Values estimated by a neural network

NbO4V (I4_1md), interchange of one Nb atom and one V atom, charge: 0 | ML-r²SCAN+U | formation energy of a close antisite pair 0.09 eV
AgSiZr (P-6m2), (Si_Ag + Ag_Si) defect complex, charge: 0 | ML-r2SCAN | formation energy of a close antisite pair 0.62 eV
Al2C3Nb5 (P1), (Al_Nb + Nb_Al) defect complex, charge: 0 | ML-r2SCAN | formation energy of a close antisite pair 2.64 eV
B2 TcV, interchange of one Tc atom and one V atom, charge: 0 | ML-r2SCAN | formation energy of a close antisite pair 1.45 eV
AlN2Ta (Pnma), (Ta_Al + Al_Ta) defect complex, charge: 0 | ML-r2SCAN | formation energy of a close antisite pair 2.10 eV
Bi2C (P-3m1), (C_Bi + Bi_C) defect complex, charge: 0 | ML-r2SCAN | formation energy of a close antisite pair 4.38 eV
F6Li2Zn (P4_2/mnm), (Li_Zn + Zn_Li) defect complex, charge: 0 | ML-r2SCAN | formation energy of a close antisite pair 0.83 eV
Ga3InP4 (P-43m), In and Ga on each other's sites, charge: 0 | ML-r²SCAN+rVV10 | formation energy of a close antisite pair -0.03 eV